{"compound": "Ba₂Ag₂NiO₂Se₂", "space_group": "#139", "system": "Agᵢ diffusion, ion charge: 1, path: the easiest", "method": "ML-HSE06 on a learned potential's paths", "migration barrier [eV]": 0.01}
{"compound": "BaAl2Sn3O4N4", "space_group": "Cmc21", "method": "ML-DFT-HSE06", "electronic permittivity": 4.12}